Estimated by a model fitted to DFT

At the ML-r2SCAN+rVV10 level, Pnma LaInO3(110) on P63/mmc ScAl3C3(0001) shows a work of separation of 2.63 J/m^2. According to ML-r2SCAN+rVV10, wolframite-type InTaO4(010) with a Ca(001) overlayer (remark: this method failed a lab check: a work of adhesion's change between two substrates) has a work of separation of 2.67 J/m^2. At the ML-r2SCAN+rVV10 level, P63/mmc WSe2(0001) on P63/mmc K3P(10-10) shows a work of separation of 0.34 J/m^2. According to ML-r2SCAN+rVV10, ScS(100) on a Ta2B(101) substrate has a work of separation of 2.93 J/m^2.